ML estimates for known or invented materials.

Compound  Symmetry  Case  Functional  Remark  Result
Pt3Sn(111) on C(110) (diamond structure)  -  -  ML-r²SCAN+rVV10  this method failed a lab check  work of separation W_sep 3.3 J m⁻²
I-42d AgGaS2(101) on Pm-3m BaSnO3(100)  -  -  ML-r²SCAN+rVV10  this method failed a lab check  work of separation W_sep 1.1 J m⁻²
(021)-oriented SnMgCa3 surface  Cmcm  -  ML-r2SCAN meta-GGA  -  workfunction 2.8 eV
BiAu3Ba6  P2_1/m  -  ML-r2SCAN meta-GGA  -  plasma energy 1.2 eV
Fe3ErB2  P6/mmm  -  ML-r2SCAN meta-GGA  4f levels left out  predicted Eg 0.0 eV
GaIr2Nb2Sb  I-42d  Cr(Sb), growth conditions giving the lowest defect formation energy  ML-r²SCAN with HSE06 band edges  further charges may be stable  defect formation energy at mid-gap 2.0 eV
Ga2AsP  I-42d  V(As), growth conditions giving the lowest defect formation energy  ML-r²SCAN+rVV10 with HSE06 band edges  further charges may be stable  defect formation energy at mid-gap 2.8 eV
Nb2O5-B2O3-CaO glass (molar ratio 59.5:20.7:19.8)  -  -  ML-r2SCAN meta-GGA  a learned potential made the glass  total dielectric constant (electronic + ionic) 17
YSiS3  P2_1/c  Si_Y–Y_Si double antisite, charge: 0  ML-r2SCAN meta-GGA  -  ΔE for site exchange of a nearby atom pair 3.6 eV
Mg7ZnGe8Au16O48  C2/c  -  ML-r²SCAN+U  -  incompressibility 111 GPa
In0.0625Al0.4375Ga0.5N/In0.125Al0.875N heterojunction on a (10−10) ZnO substrate  -  -  ML-HSE06+SOC  this method failed a lab check  valence band step from In0.125Al0.875N to In0.0625Al0.4375Ga0.5N 0.2 eV
Fm-3m ScS(100) on F-43m GaN(110)  -  -  ML-r²SCAN+rVV10 with HSE06 band edges  this method failed a lab check  electron barrier height 0.6 eV
Li8As2Te  Immm  -  ML-r2SCAN meta-GGA  -  formation enthalpy -0.9 eV atom⁻¹
Pd31Al12Mn9  Pm  -  ML-r2SCAN meta-GGA  -  average linear thermal expansion coefficient at room temperature 12 10⁻⁶/K
amorphous Sb32Ga29Zn25Sn14 oxide  -  -  ML-r²SCAN with HSE06's shift  a learned potential made the glass; this method failed a lab check  predicted band gap energy by the Tauc method 2.7 eV
La2Ca3B4F24  C2/c  O(F)  ML-HSE06 hybrid DFT  further charges may be stable  (0/-1) defect level above the top of the valence band 3.9 eV
GaN/a-Nb0.7Hf0.3O2.35 interface  -  -  ML-r²SCAN with hybrid band edges  a learned potential made the glass; this method failed a lab check  conduction-edge offset (barrier for electrons) 0.9 eV
In13Sc3O24  C2  -  ML-r²SCAN and HSE06  -  high-frequency dielectric constant 4.0
Ba6As3P  P21/c  -  ML-r²SCAN+rVV10  -  predicted Eg 1.0 eV
IrY5  C2/m  -  ML-r2SCAN meta-GGA  -  formation enthalpy -0.3 eV atom⁻¹
Se41As35Mg24 glass  -  -  ML-r²SCAN+rVV10  a learned potential made the glass  Young's modulus of elasticity 31 GPa
Ag2InTl2F7  I-42m  -  ML-r2SCAN meta-GGA  -  static relative permittivity 18
Ni4Mn3Ca6Sr3O21  P6_322  -  ML-r²SCAN+U  -  electron effective mass 7 mₑ
Pu15InB3Ir9  Pm-3m  -  ML-r2SCAN meta-GGA  -  predicted Eg 0.0 eV